| crystal | space group | theory | density [g/cm³] |
|---|---|---|---|
| Cs36TlCl39 | Pmm2, orthorhombic | ML-r2SCAN+rVV10 | 3.47 |